Estimates, from a fitted model

Columns: ML-estimated band-gap energy [eV]; ML-estimated formation enthalpy [eV/atom]; ML-estimated thermal conductivity [W/(cm K)]
Li₂MnSe₃: 1.16 -0.97 0.013
Ca₂TmNbO₆: 3.97 -3.44 0.023
MgRbSb: 1.00 -0.67 0.030
Sn2SbO1.92Se0.08I3: 1.70 -0.89 0.0069
Gd(CsSe)₃: 2.99 -1.66 0.0068
K2CuBr2Cl2: 1.84 -1.54 0.010
K₁.₉₈Rb₀.₀₂Zn₅As₄: 1.06 -0.45 0.017
SrCuSO: 1.43 -1.69 0.024
Zn₀.₆Hg₀.₄S: 1.88 -0.66 0.013
Cu₃MgO₆: 1.20 -1.03 0.077
Ga₀.₈₅Sb₁.₁₅Te₀.₀₁₅: 0.61 -0.18 0.038
Cs₀.₈₅K₀.₁₅ScSe₂O₆: 5.10 -1.98 0.015
Mg₉Nb₂CN₁₀S: 2.81 -1.08 0.036
C₁₄H₈Hg₃N₁₀O₆: 3.18 -0.05 0.017
Bi₂CeS₁₀Sc₄Ti₂: 0.38 -1.74 0.011
Sc₂Pb₂O₇: 2.74 -2.28 0.023
BaZr₀.₉₈Ga₀.₀₂O₃: 4.87 -3.68 0.061
Pr₃Ge₂S₈Br: 2.62 -1.58 0.009
MnTe3As: 0.61 -0.26 0.016
Cs₅Ce₃Pr₂Zn₃S₁₃: 2.42 -1.89 0.0071
TlAlP₂Te₆: 1.19 -0.22 0.0061
Zn₁₂Si₁₇B₈O₅₈: 6.31 -2.73 0.031
Cs₄CdGa₂Pd₆S₁₂: 1.68 -0.86 0.010
Ba₂C₂Cu₃O₂ (No. 139): 1.93 -0.92 0.027
SnS0.83Se1.17: 1.53 -0.47 0.041
CsHoGeS₄: 3.19 -1.50 0.011
CsYHgS₃: 3.17 -1.51 0.008
AgCuSc₂O₄: 3.63 -2.60 0.050
In₄HgP₄Se: 0.99 -0.34 0.029
Ba₃InSe₄Br: 2.84 -1.93 0.0066
Nb₂SBr₂: 0.81 -1.08 0.025
K₂.₉₁Fe₀.₀₉NaSn₃Se₈: 2.03 -0.85 0.0068